A machine-learned model estimated all of the following values to approximate the stated functional; they are not calculations or measurements. Some random noise has been added.

[estimated r2SCAN] The segregation energy (best interface site versus semiconductor bulk, negative values favour pile-up) for the Zr5Ge3/SiGe(001) interface with a single H interstitial (remark: an idealized interface) is -1.6 eV.
The estimated HSE06 number for the defect-defect binding energy of the Pd-on-W substitution in the first coordination shell of substitutional Ti on the W site in monolayer WS2 (remark: all defects neutral) is 1.2 eV.
What does estimated r2SCAN give for the segregation energy per atom (most stable interface position minus a position inside the semiconductor) of a single Mo interstitial at an interface site in the amorphous SrO/SiGe(001) stack (remark: an idealized interface; a learned potential made the glass)? -0.5 eV.
Here the pair dissociation energy (energy needed to split the neutral pair into isolated neutral defects) for one O atom in an interstitial position adjacent to N on the Ge sublattice in SiGe, ordered as zinc blende (the real alloy is random) is given by estimated HSE06 as 2.0 eV.
Here the binding energy (neutral pair relative to its separate neutral parts, positive if bound) for the Be_Ge substitutional defect immediately neighbouring an interstitial Cr atom in Ge is given by estimated HSE06 as about 2.1 eV.
Property: complex binding energy (sum of the two neutral formation energies minus that of the neutral pair); system: a defect pair in Ge (Fd-3m) with F occupying one Ge site next to Ca on a host lattice site; estimated HSE06 value: 3.45 eV.
Method: estimated HSE06; property: pair stabilization energy (energy saved by combining two neutral defects into a neutral complex); structure: As occupying one N site and one Zn atom in place of a host Al atom in adjacent positions in the AlN (P63mc) lattice; value: 1.24 eV.
The short answer is that the estimated HSE06 pairwise binding energy for an extra Au atom between lattice sites as a nearest neighbour of the Mn_i defect in zinc-blende GaSb (remark: all defects neutral) is 0.94 eV.
In the estimated r2SCAN+rVV10 description of Pt(001) bonded to rutile-type RuO2(110) with N at a dose of 3.1e14 cm^-2 in between (remark: this method has passed no lab check, and failed one on pairs that react), the relaxed work of separation is 1.6 J/m².
For a film of TiN(001) on fluorite-type NiSi2(110) with 9.8 S atoms per square nanometre at the interface (remark: not checked against measurements), we find the estimated r2SCAN relaxed work of adhesion to be about 0.7 J/m².
The entry for the Ge_Si substitutional defect at the plane of contact between Ti5Sn3 (relaxed from COD 1541129) and Si(001) (remark: an idealized interface) records the estimated r2SCAN segregation energy (best interface site versus semiconductor bulk, negative values favour pile-up) as 0.0 eV.
Within the estimated HSE06 approximation, the binding energy (separated minus paired, all defects neutral) for In occupying one Ge site in the first coordination shell of the Au_Ge substitutional defect in Ge takes the value 0.4 eV.
In the estimated r2SCAN description of an interface between amorphous Si0.7Ge0.3O2 and Si(001) containing a single Hf interstitial (remark: an idealized interface; a learned potential made the glass), the segregation energy (minimum dopant energy over interface sites minus its energy within the semiconductor) is about -3.2 eV.
